Approximate values from a learned model for real and hypothetical materials

compound, functional, remark, result
Ge₀.₈₄Mg₀.₀₉Ta₀.₀₇O₀.₉₇N₀.₆₅ glass, ML-HSE06, a learned potential made the glass, estimated E_g including tail states 3.37 eV
Se₇₀Ge₂₅Sb₅ glass, ML-r2SCAN+D3, a learned potential made the glass, estimated E_gap (excl. tail states) 1.74 eV
amorphous Si74La26 oxynitride with 9% N, ML-HSE06, a learned potential made the glass, estimated E_g including tail states 5.01 eV
As₆₅S₁₆Se₁₁Ge₈ glass, ML-HSE06, a learned potential made the glass, estimated E_gap (excl. tail states) 1.86 eV
SrO-MgO-SiO₂ glass (molar ratio 58:25:17), ML-r2SCAN, a learned potential made the glass, estimated E_g including tail states 3.46 eV
Al₀.₆₁Si₀.₃₉O₀.₉₆N₀.₄₉ glass, ML-r2SCAN, a learned potential made the glass, estimated E_g including tail states 3.36 eV
amorphous Si73Ti19Ta8 oxide, ML-HSE06, a learned potential made the glass, estimated E_g including tail states 5.00 eV
SiO₂-La₂O₃-Ta₂O₅ glass (molar ratio 84.4:12.1:3.5), ML-r2SCAN, a learned potential made the glass, estimated E_g including tail states 4.37 eV
SiO₂-Y₂O₃-SrO glass (molar ratio 58.1:16.3:25.6), ML-r2SCAN, a learned potential made the glass, estimated E_g including tail states 4.51 eV
amorphous La47Si44Ta9 oxynitride with 40% N, ML-HSE06, a learned potential made the glass, estimated E_g including tail states 3.88 eV
amorphous Al70Ti30 oxynitride with 17% N, ML-HSE06, a learned potential made the glass, estimated E_g including tail states 3.51 eV
Te₈₈Si₁₂ glass, ML-r2SCAN+D3, a learned potential made the glass, estimated E_gap (excl. tail states) 0.97 eV
amorphous Si71Y22Al7 oxynitride with 26% N, ML-HSE06, a learned potential made the glass, estimated E_g including tail states 4.68 eV
Si₀.₅₆Y₀.₂₇Sr₀.₁₇O₁.₅₇N₀.₀₈ glass, ML-r2SCAN, a learned potential made the glass, estimated E_g including tail states 4.12 eV
Si₀.₇₄Sr₀.₂₆O₁.₁₂N₀.₄₁ glass, ML-HSE06, a learned potential made the glass, estimated E_g including tail states 4.36 eV
amorphous As59Ta41 oxynitride with 5% N, ML-r2SCAN, a learned potential made the glass, estimated E_g including tail states 3.13 eV